A fitted model's guesses (not simulated directly).

Crystal; Symmetry; System; Functional; Remark; Result
K2PtS2; Immm; -; ML-hybrid DFT (HSE06); -; predicted energy gap 2.40 eV
defect chalcopyrite cobalt thiogallate; -; diffusion of interstitial Ga, ion charge: 3, path: the easiest; ML-r2SCAN on a learned potential's paths; -; migration barrier 0.97 eV
LiAgHgSiSe₄; I-4, tetragonal; -; ML-r2SCAN+rVV10; -; shear modulus of elasticity 14.2 GPa
ML HfS₂ in contact with Ag(111); -; -; ML-r2SCAN+rVV10; -; unrelaxed work of separation W_sep 0.74 J m-2
SrNb2V2O11; Cc; -; ML-DFT (r2SCAN); -; electron effective mass m* 1.40 m_e
interface between Ru(0001) and KBr(110) (rock salt type); -; -; ML-r2SCAN+rVV10 with HSE06 band edges; -; electron barrier height 2.08 eV
Fd-3m PrPt2(100) on P-3m1 Pr2O2Se(0001); -; -; ML-r2SCAN+rVV10 with HSE06 band edges; "this method failed a lab check; 4f levels left out"; electron barrier height 1.19 eV
CaP(BO₃)₂; R-3, rhombohedral; -; ML-DFT (r2SCAN); -; E_form -2.55 eV per atom
ML MoS₂ in contact with CoSi₂(111); -; -; ML-r2SCAN+rVV10; -; unrelaxed work of separation W_sep 0.37 J m-2
C₁₅H₁₃N₃O₂S(1-10) slab; P-1, triclinic; from the bulk band edges; ML-DFT (r2SCAN); -; E_vac − E_VBM 5.40 eV
MgVCu₂ intermetallic; P4/mmm, tetragonal; -; ML-DFT (r2SCAN); -; E_form 0.02 eV per atom
Ta₂Te₃S; P-6m2, hexagonal; -; ML-r2SCAN+rVV10; -; predicted energy gap 0.00 eV
Pt₄B₃ (platinum boride); C2/c, monoclinic; (130) surface; ML-DFT (r2SCAN); -; vacuum work function 5.24 eV
NaMn₂PSe(100) slab; P4mm, tetragonal; -; ML-DFT (r2SCAN); -; E_vac − E_VBM 4.40 eV
Mg₀.₆Al₀.₄O₁.₂/GaN insulator-semiconductor interface; -; -; ML-r2SCAN with hybrid band edges; "a learned potential made the glass; this method failed a lab check"; conduction-edge offset (barrier for electrons) 1.57 eV
AcCrOTe₂; C2/m, monoclinic; -; ML-DFT (r2SCAN); -; E_form -1.84 eV per atom